formula & space group & functional & result \\
\hline
Re on GaN(0001) & - & ML-DFT-r2SCAN & specific interfacial energy 2.25 J/m^2 \\
SrNi$_2$(VO$_4$)$_2$ & R$\bar{3}$, No. 148 & ML-DFT-r2SCAN & K$_0$ 89 GPa \\